1. SnZnNi2S4 [I-42m]: ML-DFT (r2SCAN) zero-point energy 38 meV atom⁻¹
2. Zn2AsP [P212121]: ML-r2SCAN+rVV10 zero-point energy 35 meV atom⁻¹
3. AgFe(SO4)2 [C2/m]: ML-r2SCAN+U zero-point energy 88 meV atom⁻¹
4. TbNaSiO4 [Pnma]: ML-DFT (r2SCAN) zero-point energy 75 meV atom⁻¹
5. Mn4Al7In3Pd2 [Fd-3m]: ML-DFT (r2SCAN) zero-point energy 35 meV atom⁻¹
6. Ca3SeO6 [R-3]: ML-DFT (r2SCAN) zero-point energy 69 meV atom⁻¹
7. SnGaBa [P3m1]: ML-r2SCAN+rVV10 zero-point energy 19 meV atom⁻¹
8. Co2ThFrCl9 [P-1]: ML-r2SCAN+U+rVV10 zero-point energy 28 meV atom⁻¹
9. Tb4MnZnS8 [Cm]: ML-r2SCAN+rVV10 zero-point energy 34 meV atom⁻¹
10. SnMn3 [Pm-3n]: ML-DFT (r2SCAN) zero-point energy 29 meV atom⁻¹
11. LaRbGeO4 [P212121]: ML-r2SCAN+rVV10 zero-point energy 57 meV atom⁻¹
12. Co4PtS8 [F-43m]: ML-DFT (r2SCAN) zero-point energy 48 meV atom⁻¹
13. Rh7Se2 [P21/c]: ML-DFT (r2SCAN) zero-point energy 29 meV atom⁻¹
14. AlLiRb2F6 [R-3m]: ML-DFT (r2SCAN) zero-point energy 51 meV atom⁻¹
15. ZnCdS2 [C2]: ML-r2SCAN+rVV10 zero-point energy 36 meV atom⁻¹
16. Pd2OF3 [Pm]: ML-DFT (r2SCAN) zero-point energy 53 meV atom⁻¹
17. Ca2GeTeSe2S [C2]: ML-r2SCAN+rVV10 zero-point energy 29 meV atom⁻¹
18. ZrTi2N3 [Immm]: ML-DFT (r2SCAN) zero-point energy 67 meV atom⁻¹
19. TiCuBiO4 [P3]: ML-DFT (r2SCAN) zero-point energy 56 meV atom⁻¹
20. AgSrSbS3 [P21/m]: ML-r2SCAN+rVV10 zero-point energy 27 meV atom⁻¹
21. RbBiO2 [Pbcm]: ML-r2SCAN+rVV10 zero-point energy 42 meV atom⁻¹
22. BeNa2SiO4 [C2221]: ML-DFT (r2SCAN) zero-point energy 84 meV atom⁻¹
23. Na2Fr2GeO4 [P-1]: ML-DFT (r2SCAN) zero-point energy 46 meV atom⁻¹
24. LiNiSnTe2Ru [P-1]: ML-DFT (r2SCAN) zero-point energy 30 meV atom⁻¹
25. Zr5Ge3 [P63/mcm]: ML-DFT (r2SCAN) zero-point energy 32 meV atom⁻¹
26. Mn8Rb3Cs9Br30 [Fmm2]: ML-r2SCAN+U+rVV10 zero-point energy 17 meV atom⁻¹
27. EuCsSiS4 [P212121]: ML-r2SCAN+rVV10 zero-point energy 39 meV atom⁻¹
28. MoBiVBaO8 [I41/amd]: ML-DFT (r2SCAN) zero-point energy 64 meV atom⁻¹
29. Ca16Po3TeAs4N4 [P21/c]: ML-r2SCAN+rVV10 zero-point energy 35 meV atom⁻¹
30. Pt2Zr2O7 [Fd-3m]: ML-r2SCAN+U zero-point energy 68 meV atom⁻¹
31. Ca3Sr13Na2B18O44 [Cm]: ML-DFT (r2SCAN) zero-point energy 94 meV atom⁻¹
32. MgSbS3 [R-3]: ML-r2SCAN+rVV10 zero-point energy 38 meV atom⁻¹